We study NpFe$_{2}$Rh$_{3}$P$_{9}$, whose ML-estimated formation enthalpy is -0.64 eV/atom.